Estimates from a network trained on simulations for materials that may not exist

When Ce3Ru2In3 (space group C2/m) is calculated with ML-DFT-r2SCAN, the plasma frequency is 2.1 eV.

We ran ML-DFT-r2SCAN on Ti₁₁Nb₃Zn₄B₂₀ (space group P1) and found that its plasma energy in r2SCAN is 2.7 eV.